tetragonal Ca2MgCdIn2Si2P2 [#111] was studied in ML-r2SCAN, where its r2SCAN electronic dielectric constant equals 13.3. monoclinic NaAsSeS [#9] was studied in ML-HSE06, where its optical permittivity ε_opt equals 6.30. Within ML-HSE06, on the structure from r2SCAN+rVV10, triclinic Te12Mo6As2Se3S8 [#2] is found to have a HSE06 electronic dielectric constant of 11.0. tetragonal Zr9Si8Se3O32 [#119] was studied in ML-HSE06, where its optical permittivity ε_opt equals 4.03. Within ML-HSE06, on the structure from r2SCAN, orthorhombic MgO2 [#61] is found to have a HSE06 electronic dielectric constant of 2.76. ZrMo2O8 [Pmn21] was studied in ML-r2SCAN, where its optical permittivity ε_opt equals 3.56. Ra2Cr5In8AgS22 [C2/m] was studied in ML-HSE06, where its optical permittivity ε_opt equals 7.21. xilingolite (Pb3Bi2S6) was studied in ML-r2SCAN and r2SCAN+rVV10, where its optical permittivity ε_opt equals 12.6. rhombohedral KAuF4 [#148] was studied in ML-r2SCAN, where its optical permittivity ε_opt equals 2.40. Within ML-HSE06, monoclinic EuZrF7 [#4] is found to have an optical permittivity ε_opt of 2.14. SnSbCl3 [P-3] was studied in ML-r2SCAN, where its r2SCAN electronic dielectric constant equals 4.94. orthorhombic Na2YMoO4(PO4) [#73] was studied in ML-r2SCAN, where its r2SCAN electronic dielectric constant equals 2.82.